At the ML-r²SCAN level, CaLa₂Ni₂O₆ (calcium lanthanum nickel oxide) (I4/mmm) shows a mean electron mass of 0.8 m_e.
At the ML-r2SCAN+rVV10, without spin-orbit coupling, over all directions level, HgCs₂Br₂F₂ (P4/mmm) shows a mean electron mass of 0.5 m_e.
According to ML-r2SCAN+rVV10, without spin-orbit coupling, over all directions, GeSb2O7 (P21/c) has a mean electron mass of 0.3 m_e.
At the ML-r2SCAN+U level, CoTiP₂O₈ (P1̄) shows a mean electron mass of 17 m_e.
According to ML-r²SCAN, palladium difluoride (I4/m) has a mean electron mass of 3 m_e.
At the ML-r²SCAN level, AlNbO3 (P-1) shows a mean electron mass of 1.9 m_e.
At the ML-r2SCAN+rVV10 level, C₁₄H₁₄B₂N₂NiO₈S₄ (P1̄) shows a mean electron mass of 6 m_e.
According to ML-r²SCAN, Zn4Sm6O12Se (I-43m) has a mean electron mass of 0.4 m_e.
At the ML-r²SCAN level, NaPdInS4 (Imma) shows a mean electron mass of 0.5 m_e.
At the ML-r²SCAN level, AcO₄N (P6̄2c) shows a mean electron mass of 6 m_e.
According to ML-r²SCAN, KInO₂ (potassium indium oxide) (R3̄m) has a mean electron mass of 0.3 m_e.
At the ML-r2SCAN+U level, Na2NiUO6 (P21/c) shows a mean electron mass of 1.8 m_e.